Estimates, from a fitted model

For each compound: ML-estimated average volume per atom [Å³ per atom]; ML-estimated volume modulus [gigapascals]; ML-estimated thermal conductivity k [W/(m K)]; ML-estimated shear modulus μ [GPa]; ML-estimated Debye temperature θ_D [K]
W2NdRbSe8: 28.7 24.1 0.9 11.3 147
ZnP4 [P21/c]: 18.63 69 4.7 42.4 403
ZnH5N2Br: 11.94 20.2 1.9 10.9 272
WTl3S3ClO: 26.1 20.4 0.50 8.9 127
TlB4NiO6F3: 11.59 62 2.8 35.3 407
NaGeRh: 18.41 59 16 31.6 264
Bi5Ag4SbSeO11: 16.68 52 0.57 21.8 205
Eu2SiLa2O8: 14.19 137 3.3 58 392
K2Co3H6O16N3: 11.00 31.5 1.5 16.2 338
Cu2Er7S2: 23.2 71 5.4 32.1 228
Ta3MgO: 15.26 197 17 90 297
SrHOF: 13.60 43.8 3.5 21.8 326
Mo5Rb4H4S2O23: 15.03 24.0 1.1 12.9 250
AgRb3I3Cl: 40.0 14.4 0.40 6.4 121
Bi19Pb4S68Sb21Tl8: 25.2 35.8 0.57 18.0 191
Zn4P6SN12: 11.86 165 11 84 649
Na8PbS6: 23.3 28.1 1.3 15.4 271
Cd3EuRb: 32.7 22.6 10 11.6 143
Nb2NdK2ClO7: 16.41 64 1.5 38.2 362
Si7H7IN2S3 [P-1]: 18.35 14.4 2.5 9.8 247
Os8Cl3S10 [I4/mmm]: 17.93 87 10 41.7 247